Estimates for ideal, clean interfaces

Task: estimate the ML-r2SCAN+rVV10 result for a Ni2Si (001)/CuSe2 (010) junction.
Answer: interface separation energy 2.26 J/m^2

Q: What does ML-r2SCAN+rVV10 give for the Be (0001)/Ca-ended orthorhombic perovskite-type CaTiO3 (010) interface (remark: this method failed a lab check: a work of adhesion's change between two substrates)?
A: The work of interfacial separation per unit area is 1.13 J/m^2.

Q: What does ML-r2SCAN+rVV10 give for a La2Si2O7 (011)/HfS3 (001) junction?
A: The interface separation energy is 0.34 J/m^2.

Task: estimate the ML-r2SCAN+rVV10 result for a Hf2Si (101)/Y5Ge3 (10-10) junction.
Answer: interface separation energy 3.03 J/m^2

Q: What does ML-r2SCAN+rVV10 give for a VP (10-10)/LaYO3 (100) junction (remark: this method failed a lab check: work of separation)?
A: The interface separation energy is 0.9 J/m^2.

Q: What does ML-r2SCAN+rVV10 give for P6/mmm VB2(10-11) on P42/mnm RuO2(100)?
A: The interface separation energy is 2.66 J/m^2.

Task: estimate the ML-r2SCAN+rVV10 result for a TmAu (110)/TiGa3 (112) junction.
Answer: interface separation energy 2.41 J/m^2

Task: estimate the ML-r2SCAN+rVV10 result for a CoPt (101)/Ti8C5 (01-15) junction.
Answer: interface separation energy 3 J/m^2

Q: What does ML-r2SCAN+rVV10 give for a TiRe (100)/TiRu (110) junction?
A: The interface separation energy is 5.12 J/m^2.

Q: What does ML-r2SCAN+rVV10 give for a Cu (100)/CoPt (101) junction?
A: The interface separation energy is 3.46 J/m^2.

Task: estimate the ML-r2SCAN+rVV10 result for a Ni3Si (110)/NiS (11-20) junction.
Answer: interface separation energy 2.98 J/m^2

Q: What does ML-r2SCAN+rVV10 give for an AgScSe2 (10-14)/TlInS2 (10-10) junction?
A: The interface separation energy is 0.98 J/m^2.